- Sr5Cd2In20Ga9 (P3): ML-r2SCAN reflectance at 450 nm 73.2 %
- Ni8Ag4Au3 (I4/m): ML-r2SCAN reflectance at 450 nm 56.4 %